According to ML-r²SCAN+rVV10, a-Ge–As–S (13 at.% Ge, 13 at.% As and 74 at.% S) (remark: a learned potential made the glass) has a mass density of 2.59 g/cm^3.

According to ML-r²SCAN+rVV10, amorphous tin zinc gallium oxide (Zn/(Sn+Zn+Ga) = 0.25, Ga/(Sn+Zn+Ga) = 0.24) (remark: a learned potential made the glass) has a mass density of 6.16 g/cm^3.

According to ML-r²SCAN+rVV10, amorphous boron silicon titanium oxide (Si/(B+Si+Ti) = 0.39, Ti/(B+Si+Ti) = 0.07) (remark: a learned potential made the glass) has a mass density of 2.11 g/cm^3.

According to ML-r²SCAN+rVV10, amorphous As55Ba45 oxynitride with 18% N (remark: a learned potential made the glass) has a mass density of 4.97 g/cm^3.

According to ML-r2SCAN, a-Ga–Mn–Si–P (37 at.% Ga, 22 at.% Mn, 12 at.% Si and 29 at.% P) (remark: a learned potential made the glass) has a mass density of 5.06 g/cm^3.

According to ML-r²SCAN+rVV10, amorphous Fe60Zr29Ca11 oxynitride with 17% N (remark: a learned potential made the glass) has a mass density of 5.07 g/cm^3.

According to ML-r²SCAN+rVV10, a-Ge–Sb–Te (30 at.% Ge, 47 at.% Sb and 23 at.% Te) (remark: a learned potential made the glass) has a mass density of 5.84 g/cm^3.

At the ML-r²SCAN+rVV10 level, a-SiMgBON (21.9 at.% Si, 10 at.% Mg, 6.5 at.% B, 57.9 at.% O and 3.7 at.% N) (remark: a learned potential made the glass) shows a mass density of 2.47 g/cm^3.

According to ML-r²SCAN+rVV10, a-Ta–Te–S (7 at.% Ta, 71 at.% Te and 22 at.% S) (remark: a learned potential made the glass) has a mass density of 5.27 g/cm^3.

According to ML-r²SCAN+rVV10, a-Ge–Te–Se (17 at.% Ge, 13 at.% Te and 70 at.% Se) (remark: a learned potential made the glass) has a mass density of 4.43 g/cm^3.

At the ML-r²SCAN+rVV10 level, amorphous zirconium titanium aluminum oxide (Ti/(Zr+Ti+Al) = 0.29, Al/(Zr+Ti+Al) = 0.15) (remark: a learned potential made the glass) shows a mass density of 4.79 g/cm^3.

According to ML-r²SCAN+rVV10, a-Ge–Si–Te–Se (9 at.% Ge, 39 at.% Si, 46 at.% Te and 6 at.% Se) (remark: a learned potential made the glass) has a mass density of 4.22 g/cm^3.

At the ML-r²SCAN+rVV10 level, a-As–Te–Se (4 at.% As, 63 at.% Te and 33 at.% Se) (remark: a learned potential made the glass) shows a mass density of 5.33 g/cm^3.

According to ML-r²SCAN+rVV10, amorphous zinc hafnium indium oxide (Hf/(Zn+Hf+In) = 0.34, In/(Zn+Hf+In) = 0.32) (remark: a learned potential made the glass) has a mass density of 7.52 g/cm^3.

At the ML-r²SCAN+rVV10 level, amorphous Ge6S49Te45 (remark: a learned potential made the glass) shows a mass density of 4.20 g/cm^3.

According to ML-r2SCAN, amorphous Co47Fe45Hf8 (remark: a learned potential made the glass) has a mass density of 9.11 g/cm^3.